# Machine-learning estimates for known or invented materials

ML-r2SCAN+rVV10 run on Cu2Tl4Pu2Te7 (space group R-3m) finished: mean imaginary dielectric constant ε₂ due to interband transitions at wavelengths of 800 to 2500 nm = 6